These calculated values have been blurred a little, so none is exact

Co_Rh + V_Rh complex in Rh [Fm-3m] (fcc) was studied in approximate r2SCAN, where its migration energy (in all three dimensions) equals 1.39 eV.
Migration of interstitial H in GaAs [F-43m] (zinc-blende, charge +1) was studied in approximate r2SCAN, where its migration barrier (in all three dimensions) equals 0.52 eV.
C(i) [0] in GeO2 [P3121] (α-quartz) was studied in approximate r2SCAN, where its rate-limiting migration barrier (along [0 0 1]) equals 2.43 eV.
Interstitial Br diffusion in Si3N4 [P63/m] (β-phase, charge +1) was studied in approximate HSE06, where its migration enthalpy (along [0 0 1]) equals 0.55 eV.